A fitted model's guesses for possibly hypothetical materials

the interface of AlAs0.6875Sb0.3125 with InAs0.9375P0.0625 grown on InP0.8125Sb0.1875(001) was studied in ML-HSE06 + SOC (remark: this method failed a lab check), where its E_v(AlAs0.6875Sb0.3125) - E_v(InAs0.9375P0.0625) equals -0.06 eV.

Within ML-HSE06 + SOC, In0.25Al0.1875Ga0.5625As/In0.375Al0.625As0.375P0.625 on GaAs(001) (remark: this method failed a lab check) is found to have an E_v(In0.25Al0.1875Ga0.5625As) - E_v(In0.375Al0.625As0.375P0.625) of 0.57 eV.

Within ML-HSE06 + SOC, the interface of Si0.09375Ge0.90625 with GaAs0.5P0.375Sb0.125 grown on GaAs(001) (remark: this method failed a lab check) is found to have an E_v(Si0.09375Ge0.90625) - E_v(GaAs0.5P0.375Sb0.125) of 0.45 eV.

Within ML-HSE06 + SOC, the interface of Hg0.5Zn0.5S with GaAs0.5625P0.4375 grown on GaAs(110) (remark: this method failed a lab check) is found to have an E_v(Hg0.5Zn0.5S) - E_v(GaAs0.5625P0.4375) of -0.85 eV.

Within ML-HSE06 + SOC, the interface of AlAs with Al0.6875Ga0.3125As0.25P0.75 grown on GaAs(001) (remark: this method failed a lab check) is found to have an E_v(AlAs) - E_v(Al0.6875Ga0.3125As0.25P0.75) of 0.05 eV.

CdS0.8125Te0.1875/Al0.625Ga0.375As0.5625Sb0.4375 on In0.375Al0.625As(001) was studied in ML-HSE06 + SOC (remark: this method failed a lab check), where its E_v(CdS0.8125Te0.1875) - E_v(Al0.625Ga0.375As0.5625Sb0.4375) equals -0.98 eV.

the interface of In0.125Ga0.875Sb with InP grown on InAs(110) was studied in ML-HSE06 + SOC (remark: this method failed a lab check), where its E_v(In0.125Ga0.875Sb) - E_v(InP) equals 0.98 eV.

Within ML-HSE06 + SOC, the interface of Zn0.8125Mg0.1875Se with In0.25Al0.75As0.4375P0.5625 grown on GaAs(001) (remark: this method failed a lab check) is found to have an E_v(Zn0.8125Mg0.1875Se) - E_v(In0.25Al0.75As0.4375P0.5625) of -0.49 eV.

Within ML-HSE06 + SOC, the interface of In0.1875Al0.8125As with In0.875Ga0.125As grown on Hg0.625Zn0.375Se(110) (remark: this method failed a lab check) is found to have an E_v(In0.1875Al0.8125As) - E_v(In0.875Ga0.125As) of -0.31 eV.

In0.8125Ga0.1875As/Al0.6875Ga0.3125Sb on InP(110) was studied in ML-HSE06 + SOC (remark: this method failed a lab check), where its E_v(In0.8125Ga0.1875As) - E_v(Al0.6875Ga0.3125Sb) equals -0.51 eV.

Within ML-HSE06 + SOC, the interface of In0.125Al0.4375Ga0.4375P with Al0.4375Ga0.5625As0.3125P0.6875 grown on AlAs0.75P0.25(001) (remark: this method failed a lab check) is found to have an E_v(In0.125Al0.4375Ga0.4375P) - E_v(Al0.4375Ga0.5625As0.3125P0.6875) of -0.15 eV.

Within ML-HSE06 + SOC, the interface of In0.125Al0.0625Ga0.8125As with In0.75Al0.25P grown on InP(001) (remark: this method failed a lab check) is found to have an E_v(In0.125Al0.0625Ga0.8125As) - E_v(In0.75Al0.25P) of 0.59 eV.